Machine-learning estimates, not calculations

crystal	method	remark	work of separation (WoS) [J m⁻²]
AlB2(0001) deposited on cubic ZnS(111)A	ML-r2SCAN+rVV10	this method failed a lab check: work of separation	0.97
Pm-3n Nb3Sn(100) on Cmc21 SrBi2Ta2O9(100)	ML-r2SCAN+rVV10	this method failed a lab check: work of separation	3.25
KErTe2(10-11) deposited on BaMg2Sb2(0001)	ML-r2SCAN+rVV10	-	0.39
CaCrO4(101) deposited on MgI2(0001)	ML-r2SCAN+rVV10	-	0.25